{"compound": "Ca12 Pt6 Ru3 Ti1", "space_group": "No. 166", "method": "ML-DFT (r2SCAN)", "intraband plasma frequency [eV]": 2.11}